Estimated by a model fitted to DFT

I4/mcm TiSb2(101) on I4/mmm Ba2ZrO4(110) by ML-estimated r2SCAN+rVV10 (remark: this method failed a lab check: work of separation) -> interfacial work of separation 1.2 J/m^2
hexagonal YGa2 (11-20) on a C15 YNi2 (110) substrate by ML-estimated r2SCAN+rVV10 -> interfacial work of separation 3 J/m^2
cubic LiZn (111) on an orthorhombic Cu2SnTe3 (010) substrate by ML-estimated r2SCAN+rVV10 -> interfacial work of separation 1.1 J/m^2
Pnma PtSi(011) on P4/mmm TiAl(001) by ML-estimated r2SCAN+rVV10 -> interfacial work of separation 3.9 J/m^2
P63/mmc Ti(0001) on Fm-3m LaP(100) by ML-estimated r2SCAN+rVV10 (remark: this method failed a lab check: work of separation) -> interfacial work of separation 2.4 J/m^2
W (110) on an InTaO4 (−111) substrate by ML-estimated r2SCAN+rVV10 (remark: this method failed a lab check: a work of adhesion's change between two substrates) -> interfacial work of separation 2.1 J/m^2
V (110) on a BaO (110) substrate by ML-estimated r2SCAN+rVV10 (remark: this method failed a lab check: a work of adhesion's change between two substrates) -> interfacial work of separation 1.8 J/m^2
trigonal Ta2C (0001) on a cubic NbO (100) substrate by ML-estimated r2SCAN+rVV10 -> interfacial work of separation 4.5 J/m^2